compound, symmetry, method, electronic contribution to the dielectric constant from r2SCAN
AgMg₂GaS₄, Pmn2₁, ML-r2SCAN meta-GGA, 4.70